ML-r2SCAN with HSE06 band edges gives Cl on Se's site in Ca5SeS4 in C2/m (remark: further charges may be stable) a trap level Et − Ev (0/1+) of 3.20 eV.
ML-r2SCAN gives P on C's site in C in Fd-3m (remark: further charges may be stable) a trap level Et − Ev (0/1+) of 4.28 eV.
ML-r2SCAN+rVV10 with HSE06 band edges gives La on Hg's site in MgHg2CdTe4 in I-42m (remark: further charges may be stable) a trap level Et − Ev (0/1+) of 1.12 eV.
ML-r2SCAN with HSE06 band edges gives a S-on-P substitution (S_P) in GaSiP3 in Pnma (remark: further charges may be stable) a trap level Et − Ev (0/1+) of 0.54 eV.
ML-DD-RSH-CAM predicts that a S-on-In antisite defect (S_In) in AgInS2 in P4_12_12 (remark: further charges may be stable) has a trap level Et − Ev (0/1+) of 0.66 eV.
ML-r2SCAN+rVV10 with HSE06 band edges gives an As interstitial (As_i) in CrAsS in Pca2_1 (remark: further charges may be stable) a trap level Et − Ev (0/1+) of 0.85 eV.
ML-r2SCAN with HSE06 band edges gives a Br-on-O substitution (Br_O) in AuAsO4 in C2/c (remark: further charges may be stable) a trap level Et − Ev (0/1+) of 2.19 eV.
ML-r2SCAN with HSE06 band edges predicts that an Y-on-Sr substitution (Y_Sr) in Sr2NbN3 in C2/c (remark: further charges may be stable) has a trap level Et − Ev (0/1+) of 2.91 eV.
ML-r2SCAN with HSE06 band edges gives N on O's site in LiV3O8 in R-3m (remark: further charges may be stable) a trap level Et − Ev (0/1+) of 1.26 eV.
ML-r2SCAN+rVV10 with HSE06 band edges predicts that N on S's site in Cu2WS4 in I-42m (remark: further charges may be stable) has a trap level Et − Ev (0/1+) of 0.16 eV.
ML-r2SCAN with HSE06 band edges predicts that an As-on-S substitution (As_S) in Dy2OS2 in P2_1/c (remark: further charges may be stable; 4f levels left out) has a trap level Et − Ev (0/1+) of 1.20 eV.
ML-HSE06 gives an O-on-As substitution (O_As) in Ga7AlAs8 in F-43m (remark: further charges may be stable) a trap level Et − Ev (0/1+) of 0.72 eV.
ML-r2SCAN+rVV10 with HSE06 band edges gives a Mg-on-Ga substitution (Mg_Ga) in HgGa4As4Se in R3m (remark: further charges may be stable) a trap level Et − Ev (0/1+) of 0.01 eV.
ML-r2SCAN+rVV10 with HSE06 band edges predicts that an O-on-S substitution (O_S) in WS2 in P6_3/mmc (remark: further charges may be stable) has a trap level Et − Ev (0/1+) of 0.01 eV.
ML-r2SCAN with HSE06 band edges gives a S-on-N substitution (S_N) in Sr2CrN3 in P-1 (remark: further charges may be stable) a trap level Et − Ev (0/1+) of 1.01 eV.
ML-HSE06 predicts that a La-on-Hg substitution (La_Hg) in MgHgCd2Se4 in I-42m (remark: further charges may be stable) has a trap level Et − Ev (0/1+) of 1.63 eV.
ML-r2SCAN with HSE06 band edges gives an O interstitial (O_i) in Sr2Hf7O16 in R-3 (remark: further charges may be stable) a trap level Et − Ev (0/1+) of 0.83 eV.
ML-r2SCAN with HSE06 band edges gives a Te-on-Cd antisite defect (Te_Cd) in CdZn3Te4 in P-43m (remark: further charges may be stable) a trap level Et − Ev (0/1+) of 0.54 eV.
ML-r2SCAN+rVV10 with HSE06 band edges predicts that a P-on-Si antisite defect (P_Si) in Ca2GaSiP in P2_1/m (remark: further charges may be stable) has a trap level Et − Ev (0/1+) of 0.36 eV.
ML-HSE06 gives a Co-on-S substitution (Co_S) in Ba3TiS5 in I4/mcm (remark: further charges may be stable) a trap level Et − Ev (0/1+) of 1.27 eV.
ML-HSE06 predicts that an As-on-Ge substitution (As_Ge) in GeSe2 in I-42d (remark: further charges may be stable) has a trap level Et − Ev (0/1+) of 1.14 eV.
ML-HSE06 predicts that a Se-on-Mg antisite defect (Se_Mg) in Mg4MnSe5 in I-4 (remark: further charges may be stable) has a trap level Et − Ev (0/1+) of 0.80 eV.
ML-HSE06 gives a Sb-on-Ge substitution (Sb_Ge) in Zn2GeSiP4 in I-4 (remark: further charges may be stable) a trap level Et − Ev (0/1+) of 1.60 eV.
ML-HSE06 predicts that C on V's site in GaVO4 in Cmcm (remark: further charges may be stable) has a trap level Et − Ev (0/1+) of 1.04 eV.